Rough figures, taken from calculations and perturbed at random

1. monoclinic ZrO2 [P21/c], Ta on the Zr site beside substitutional Ca on the Zr sublattice: approximate HSE06 (remark: the host may rearrange around Ca_Zr(0)) neutral-state association energy 2.89 eV
2. zinc-blende InP [F-43m], vacant P site directly beside the Cd-on-In substitution: approximate HSE06 binding energy (Fermi level at mid-gap) 0.57 eV
3. HfZrO4 [Pc], nearest-neighbour configuration of a single Al atom replacing Hf and C at a site normally held by O, an ordered alloy: approximate HSE06 binding energy of the complex formed via Al_Hf(-1) + C_O(-2) → Al_Hf–C_O(-3) -0.69 eV
4. wurtzite AlN, nearest-neighbour pair of C occupying one N site and Zn occupying one Al site: approximate HSE06 (remark: C_N–Zn_Al(+4) can rearrange into a lower defect; C_N–Zn_Al(+4) may not be converged; C_N(+4) may not be converged) stabilization energy of the pair in C_N(+4) + Zn_Al(0) → C_N–Zn_Al(+4) 3.66 eV